ML-r²SCAN gives Ba3IrPt (space group R-3m) a rigidity modulus of 7.2 GPa.

ML-r²SCAN gives the (331) surface plane of ordered W0.9375Mo0.0625B (space group C2) a surface energy of 2.52 J/m².

ML-r²SCAN gives Ac2AgPO2 (space group P6_3/mmc) a rigidity modulus of 45.2 GPa.

ML-r²SCAN gives the (10-10) surface plane of PbPa2O6 (space group P-3m1) a surface energy of 0.75 J/m².